At the ML-r2SCAN+D3 level, amorphous La25Sb4S71 (remark: a learned potential made the glass) shows an estimated gap without tail states of 2.02 eV.

At the ML-r2SCAN level, amorphous silicon aluminum strontium oxynitride (Al/(Si+Al+Sr) = 0.34, Sr/(Si+Al+Sr) = 0.16, N/(N+O) = 0.25) (remark: a learned potential made the glass) shows an estimated gap with tail states of 3.49 eV.

According to ML-r2SCAN+D3, a-Si0.16Sb0.23Te0.08S0.53 (remark: a learned potential made the glass) has an estimated gap without tail states of 1.94 eV.

According to ML-r2SCAN+D3, a-Ge0.16Si0.06Te0.78 (remark: a learned potential made the glass) has an estimated gap without tail states of 0.97 eV.

At the ML-HSE06 level, a-Si0.29As0.1S0.61 (remark: a learned potential made the glass) shows an estimated gap without tail states of 3.42 eV.

According to ML-HSE06, amorphous Si80La11Al9 oxide (remark: a learned potential made the glass) has an estimated gap with tail states of 5.84 eV.

At the ML-HSE06 level, a-As0.17Sb0.05Se0.28S0.5 (remark: a learned potential made the glass) shows an estimated gap without tail states of 2.34 eV.

At the ML-r2SCAN+D3 level, a-Ge0.18Si0.15Sb0.45Se0.22 (remark: a learned potential made the glass) shows an estimated gap without tail states of 1.12 eV.

At the ML-r2SCAN level, amorphous Si58Ti42 oxide (remark: a learned potential made the glass) shows an estimated gap with tail states of 3.30 eV.

At the ML-r2SCAN+D3 level, a-Ge0.18As0.62Te0.2 (remark: a learned potential made the glass) shows an estimated gap without tail states of 1.17 eV.

According to ML-HSE06, amorphous Sb23Ge16Se38S23 (remark: a learned potential made the glass) has an estimated gap without tail states of 2.33 eV.

At the ML-HSE06 level, a-Ge0.58Se0.22S0.2 (remark: a learned potential made the glass) shows an estimated gap without tail states of 1.70 eV.

At the ML-r2SCAN level, a-Si0.66Ta0.19Mg0.09Ti0.06O2 (remark: a learned potential made the glass) shows an estimated gap with tail states of 3.45 eV.

At the ML-HSE06 level, amorphous yttrium lanthanum aluminum oxynitride (La/(Y+La+Al) = 0.2, Al/(Y+La+Al) = 0.18, N/(N+O) = 0.21) (remark: a learned potential made the glass) shows an estimated gap with tail states of 3.62 eV.

At the ML-r2SCAN+D3 level, a-Sb0.14Te0.22S0.64 (remark: a learned potential made the glass) shows an estimated gap without tail states of 1.19 eV.

At the ML-HSE06 level, amorphous Sc56Sb44 oxide (remark: a learned potential made the glass) shows an estimated gap with tail states of 4.24 eV.

According to ML-r2SCAN, a-Si0.61La0.2Mg0.12Ti0.07O1.78 (remark: a learned potential made the glass) has an estimated gap with tail states of 3.57 eV.

At the ML-HSE06 level, a-Al0.05As0.22Te0.22Se0.51 (remark: a learned potential made the glass) shows an estimated gap without tail states of 1.77 eV.

At the ML-HSE06 level, a-Al0.45Si0.37Sc0.18O1.69 (remark: a learned potential made the glass) shows an estimated gap with tail states of 5.58 eV.

According to ML-HSE06, amorphous silicon scandium lanthanum tantalum oxynitride (Sc/(Si+Sc+La+Ta) = 0.2, La/(Si+Sc+La+Ta) = 0.05, Ta/(Si+Sc+La+Ta) = 0.04, N/(N+O) = 0.21) (remark: a learned potential made the glass) has an estimated gap with tail states of 4.45 eV.

At the ML-r2SCAN+D3 level, a-Ge0.22As0.33Te0.39Se0.06 (remark: a learned potential made the glass) shows an estimated gap without tail states of 1.08 eV.

At the ML-r2SCAN level, amorphous Ga78Sr22 oxynitride with 26% N (remark: a learned potential made the glass) shows an estimated gap with tail states of 2.53 eV.

At the ML-HSE06 level, a-Ge0.34As0.15Se0.51 (remark: a learned potential made the glass) shows an estimated gap without tail states of 1.92 eV.

At the ML-r2SCAN+D3 level, amorphous Ge40Ga53Se7 (remark: a learned potential made the glass) shows an estimated gap without tail states of 1.51 eV.